Estimates for ideal, clean interfaces

copper aluminum ditelluride (001)/AgIn₅Se₈(001) stack; ML-estimated r2SCAN+rVV10; work of interfacial separation: 0.3 J/m2
palladium(111)–diniobium carbide (011̄1) interface; ML-estimated r2SCAN+rVV10 (remark: this method has passed no lab check, and failed one on pairs that react); work of separation (WoS): 4.3 J/m2
Ti(0001) on Si-ended W5Si3(110) (W5Si3 structure); ML-estimated r2SCAN+rVV10 (remark: this method has passed no lab check, and failed one on pairs that react); work of separation (WoS): 4.7 J/m2
P63/mmc Re(10-10) on I4/mmm OsAl2(001); ML-estimated r2SCAN+rVV10 (remark: this method failed a lab check: work of separation); work of interfacial separation: 3.8 J/m2
thulium nitride (100)/phosphorus(010) stack; ML-estimated r2SCAN+rVV10; work of interfacial separation: 0.7 J/m2
I-4 Cu2ZnSnS4(001) on I41/a BaMoO4(001); ML-estimated r2SCAN+rVV10; work of interfacial separation: 0.8 J/m2
C2/m Nb2Se(001) on Cmcm ZrSi2(021); ML-estimated r2SCAN+rVV10; work of interfacial separation: 1.2 J/m2
R-3m MgCN2(01-12) on Pna21 MgSiN2(010); ML-estimated r2SCAN+rVV10; work of interfacial separation: 0.9 J/m2
Pm-3m Sr3SnO(110) on P4132 Ta3Al2C(110); ML-estimated r2SCAN+rVV10; work of interfacial separation: 1.7 J/m2
BaAg₂(011)/Ca₄As₂O(001) stack; ML-estimated r2SCAN+rVV10 (remark: this method failed a lab check: work of separation); work of interfacial separation: 0.8 J/m2
scandium fluoride (110)/BST50(100) [perovskite (110)] stack; ML-estimated r2SCAN+rVV10; work of interfacial separation: 2.2 J/m2
thallium bismuth sulfide (0001)/molybdenum trioxide (100) stack; ML-estimated r2SCAN+rVV10; work of interfacial separation: 0.4 J/m2
BaAg₅(0001)/Ti₃Ge(101) stack; ML-estimated r2SCAN+rVV10; work of interfacial separation: 2.2 J/m2
Fm-3m Cu(100) on Cmcm ScGe(001); ML-estimated r2SCAN+rVV10; work of interfacial separation: 2.5 J/m2
P213 PtAl(110) on P4/mbm Mo3B2(201); ML-estimated r2SCAN+rVV10; work of interfacial separation: 3.5 J/m2
barium zincate (101̄2)/AlInAs₂(100) [zincblende (110)] stack; ML-estimated r2SCAN+rVV10; work of interfacial separation: 2.1 J/m2
MgAu(111)/indium phosphide (111)B stack; ML-estimated r2SCAN+rVV10 (remark: this method failed a lab check: work of separation); work of interfacial separation: 1.6 J/m2
lithium oxide (111)/hexagonal boron nitride (0001) stack; ML-estimated r2SCAN+rVV10; work of interfacial separation: 0.3 J/m2
BiTi₈O₇(010)/magnesium indium sulfide (100) stack; ML-estimated r2SCAN+rVV10 (remark: this method failed a lab check: work of separation); work of interfacial separation: 1.2 J/m2
cubic carbon(100)/BaMg₂As₂(101̄1) stack; ML-estimated r2SCAN+rVV10; work of interfacial separation: 1.4 J/m2
protactinium nitride (100)/vanadium nitride (100) stack; ML-estimated r2SCAN+rVV10; work of interfacial separation: 2.3 J/m2
zinc gallium selenide (100)/cadmium cyanamide (011̄2) stack; ML-estimated r2SCAN+rVV10; work of interfacial separation: 0.2 J/m2
Fd-3m PrPt2(111) on P6/mmm La10Si8O3(10-10); ML-estimated r2SCAN+rVV10; work of interfacial separation: 2.6 J/m2
C2/m NbTe2(20-1) on Im-3m Ta(110); ML-estimated r2SCAN+rVV10; work of interfacial separation: 2.1 J/m2
zirconium dodecaboride (111)/barium peroxide (001) stack; ML-estimated r2SCAN+rVV10 (remark: this method failed a lab check: work of separation); work of interfacial separation: 0.8 J/m2
palladium diarsenide (100)/cuprous chromite (011̄2) stack; ML-estimated r2SCAN+rVV10 (remark: this method failed a lab check: work of separation); work of interfacial separation: 1 J/m2
rubidium tetrafluoroaluminate (100)/hexagonal gallium nitride (101̄0) stack; ML-estimated r2SCAN+rVV10; work of interfacial separation: 0.9 J/m2
Ir₄Si₅(001)/platinum monogermanide (001) stack; ML-estimated r2SCAN+rVV10; work of interfacial separation: 3.3 J/m2
Pm-3m PrHg(100) on P-3m1 Sm2O2Se(01-11); ML-estimated r2SCAN+rVV10 (remark: this method failed a lab check: work of separation); work of interfacial separation: 2 J/m2
nickel(111)–Ta-terminated Ta₂AlC(0001) interface; ML-estimated r2SCAN+rVV10 (remark: this method has passed no lab check, and failed one on pairs that react); work of separation (WoS): 5.4 J/m2
chromium(100)/titanium nickel tin (100) stack; ML-estimated r2SCAN+rVV10 (remark: this method failed a lab check: work of separation); work of interfacial separation: 2.7 J/m2
CuAu₃(100)/zinc diphosphide (001) stack; ML-estimated r2SCAN+rVV10 (remark: this method failed a lab check: work of separation); work of interfacial separation: 1.6 J/m2